Predictions of a model fitted to DFT for known or invented materials:

Task: estimate the ML-r²SCAN+rVV10 result for Ca$_2$FeGe$_2$RhSc in P1.
Answer: elastic constant C$_{11}$ 122 GPa

Task: estimate the ML-r2SCAN result for CrGa$_4$NiY$_2$ in I2$_1$2$_1$2$_1$.
Answer: energy of the lowest-lying plasmon 14.6 eV

Task: estimate the ML-r2SCAN result for BaF$_7$RbZr in Pnma.
Answer: elastic constant C$_{33}$ 80 GPa

Q: What does ML-r2SCAN give for Al$_5$NiRh$_4$ in P4/mmm?
A: The hyperbolic window width is 0.000 eV.

Task: estimate the ML-r2SCAN result for GaMgRhRu in I4mm.
Answer: elastic constant C$_{11}$ 275 GPa

Task: estimate the ML-r2SCAN result for BaHf3Mg4Au14 in P42/mnm.
Answer: reflectance dip wavelength 507 nm

Q: What does ML-r2SCAN give for Ge$_4$Pt$_8$RuSr$_6$Zn$_{13}$ in P$\bar{4}$m2?
A: The DOS(E$_F$) is 0.353 per eV per atom.

Q: What does ML-r2SCAN give for Rb2TiF6 in P-3m1?
A: The crystallographic density D$_x$ is 3.87 g/cm³.

Q: What does ML-r2SCAN give for Ag$_2$Ba$_2$Ge in C2/c?
A: The R at λ = 650 nm is 53.0 %.

Task: estimate the ML-r2SCAN result for CrInPtTi in F$\bar{4}$3m.
Answer: ΔE$_f$ with SOC -0.43 eV per atom

Task: estimate the ML-r²SCAN+rVV10 result for B$_3$H$_{19}$C$_{10}$IF in P$\bar{4}$.
Answer: density of states effective mass of holes 11.3 mₑ

Task: estimate the ML-r²SCAN+rVV10 result for Eu$_3$Pd$_2$ in P4/mbm.
Answer: ferromagnetic stabilization energy relative to the lowest competing magnetic order 21 meV per magnetic atom